Predictions of a model fitted to DFT for materials that may not exist (not simulated directly)

Pnma SrSnO3(001) on R-3c Al2O3(01-12), fit 3 by ML-r²SCAN+rVV10 with HSE06 band edges -> valence band offset Ev(SrSnO3) − Ev(Al2O3) -0.03 eV
rhombohedral cesium oxide (10-14)/cubic potassium manganese fluoride (100) heterojunction by ML-r²SCAN+rVV10 with HSE06 band edges -> valence band offset Ev(Cs2O) − Ev(KMnF3) 1.33 eV
P63/mmc BN(0001) on R-3m BaTiF6(11-20) by ML-r²SCAN+rVV10 with HSE06 band edges -> valence band offset Ev(BN) − Ev(BaTiF6) 4.14 eV
rock-salt potassium iodide (100)/kesterite CZTS(001) heterojunction by ML-r²SCAN+rVV10 with HSE06 band edges -> valence band offset Ev(KI) − Ev(Cu2ZnSnS4) -1.48 eV